# Properties predicted by machine learning for real and hypothetical materials

We ran ML-DFT-r2SCAN on Lu16Mn4Se21S7 in R3 and found that its clamped-ion dielectric permittivity ε(∞) is 7.26. When indium magnesium oxide (In2Mg2O5) in Pnma is calculated with ML-DFT-HSE06, the clamped-ion dielectric permittivity ε(∞) is 3.56. We ran ML-r2SCAN+U and HSE06 on BaGe(VO4)2 in R-3 and found that its clamped-ion dielectric permittivity ε(∞) is 3.58. We ran ML-r2SCAN+U and HSE06 on RbGaO(PO4) in P212121 and found that its clamped-ion dielectric permittivity ε(∞) is 2.36. We ran ML-DFT-HSE06 on K3La2YO6 in C2/m and found that its clamped-ion dielectric permittivity ε(∞) is 3.29. We ran ML-DFT-r2SCAN on Rb2Sn(CN)4 in Imma and found that its high-frequency dielectric constant ε_∞ (r2SCAN) is 2.73. We ran ML-DFT-r2SCAN on CsLaGeSe4 in Cc and found that its high-frequency dielectric constant ε_∞ (r2SCAN) is 5.09. We ran ML-HSE06, on the structure from r2SCANh on barium indium oxide (BaIn2O4) in P21/c and found that its high-frequency dielectric constant (HSE06) is 4.06. We ran ML-HSE06, on the structure from r2SCAN+U on silver nickel fluoride (AgNiF3) in Pm-3m and found that its clamped-ion dielectric permittivity ε(∞) is 2.79. When YSc(LaO3)2 in R-3 is calculated with ML-DFT-r2SCAN, the high-frequency dielectric constant ε_∞ (r2SCAN) is 4.43. When ordered Cd0.75Zn0.25S in P-43m is calculated with ML-DFT-r2SCAN, the clamped-ion dielectric permittivity ε(∞) is 5.50. When BeZn2Ge3As6 in Fdd2 is calculated with ML-DFT-r2SCAN, the high-frequency dielectric constant ε_∞ (r2SCAN) is 12.7.